Machine-learning estimates, not calculations

Crystal  Functional  Remark  Work of separation [J/m²]
cubic rhodium silicide (110)/rhombohedral KNdTe2(10-14) interface  surrogate r²SCAN+rVV10  this method failed a lab check: work of separation  0.9
orthorhombic Pt3Ge2(100)/trigonal calcium metaantimonate (10-11) interface  surrogate r²SCAN+rVV10  this method failed a lab check: work of separation  1.35
orthorhombic AlInN2(010) [wurtzite (10-10)]/cubic aluminum phosphide (110) interface  surrogate r²SCAN+rVV10  -  2.53
hexagonal titanium monoselenide (10-10)/tetragonal magnesium silicon arsenide (110) interface  surrogate r²SCAN+rVV10  this method failed a lab check: work of separation  0.71
α-Ta(110)/orthorhombic barium iodide (001) interface  surrogate r²SCAN+rVV10  this method failed a lab check: work of separation  0.75
cubic ZrRh3(110)/cubic germanium(100) interface  surrogate r²SCAN+rVV10  this method failed a lab check: work of separation  3.61
Fe(110) on Si3N4(0001) (α-silicon nitride structure)  surrogate r²SCAN+rVV10  this method failed its lab check  2.7
P63/mcm Hf5Si3(0001) on P63/mmc Ho(0001)  surrogate r²SCAN+rVV10  -  3.13